compound & space group & case & method & remark & result \\
\hline
Ca$_2$N/InGaP$_2$(110) & - & - & ML-r²SCAN & - & interfacial energy γ -0.53 J m-2 \\
Ba3Sr3CdSnC2 & Pm-3m & - & ML-r²SCAN & - & compression modulus 34.2 GPa \\
Na$_3$AlF$_6$ & R-3 & - & ML-HSE & - & predicted electronic band gap 9.21 eV \\
CsNb3O8 & P21/m & (10-1) surface & an ML model of the study of adsorption in HSE06+D4 (starting from r²SCAN's structures) & - & H$_2$O adsorption energy (HSE06+D4) -0.84 eV \\
TlSnTaO$_5$ & Pnma & - & ML-r²SCANh & - & optical permittivity ε$_{opt}$ 4.49 \\
Ga–Si–As–S glass (15 at.% Ga, 20 at.% Si, 14 at.% As and 51 at.% S) & - & - & ML-HSE & a learned potential made the glass & predicted E$_g$ excluding tail states 2.67 eV \\
GaSi$_2$P & R3m & - & ML-G0W0 with spin-orbit coupling & - & predicted electronic band gap 1.47 eV \\
CaNdScCu$_6$Sb$_5$ & P2$_1$/m & neutral V$_{\mathrm{Sb}}$, antimony chemical potential at its upper limit & ML-r²SCAN+rVV10 & - & defect formation energy 1.98 eV \\